# Output of a DFT surrogate (not calculations)

cubic C(100)/Pt(110), fit 3 was studied in ML-r2SCAN+rVV10 (remark: this method failed a lab check), where its W_sep equals 4.8 J m-2. Nb₄N₅(100)/IrF₃(01-12) was studied in ML-r2SCAN+rVV10 (remark: this method failed a lab check), where its W_sep equals 2.4 J m-2. Sc₂O₂S(0001)/Mo(111), fit 2 was studied in ML-r2SCAN+rVV10 (remark: this method failed a lab check), where its W_sep equals 1.7 J m-2. Ir₄Si₅(001)/Ge₂Sb₂Te₅(0001) was studied in ML-r2SCAN+rVV10 (remark: this method failed a lab check), where its W_sep equals 1.0 J m-2. Ta(100)/AgBr(100) was studied in ML-r2SCAN+rVV10 (remark: this method failed a lab check), where its W_sep equals 2.2 J m-2. Within ML-r2SCAN+rVV10, Cu₃Al(021)/Ba₂PbO₄(112) (remark: this method failed a lab check) is found to have a W_sep of 2.2 J m-2. CuAl(11-2)/InBi(001) was studied in ML-r2SCAN+rVV10 (remark: this method failed a lab check), where its W_sep equals 1.1 J m-2. CaTiO₃(010)/Pr₂O₂Te(101) was studied in ML-r2SCAN+rVV10 (remark: this method failed a lab check), where its W_sep equals 1.6 J m-2. P42/mnm MgSb2O6(100) on F-43m GaAs(100) was studied in ML-r2SCAN+rVV10 (remark: this method failed a lab check), where its W_sep equals 1.5 J m-2. Fe₂B(101)/HoN(100), fit 2 was studied in ML-r2SCAN+rVV10 (remark: this method failed a lab check), where its W_sep equals 2.1 J m-2. Al(111)/ScAlN₂(100) [wurtzite (11-20)] was studied in ML-r2SCAN+rVV10 (remark: this method failed a lab check), where its W_sep equals 1.8 J m-2. Within ML-r2SCAN+rVV10, Pt₂Te₃(0001)/YVO₄(100) (remark: this method failed a lab check) is found to have a W_sep of 0.3 J m-2.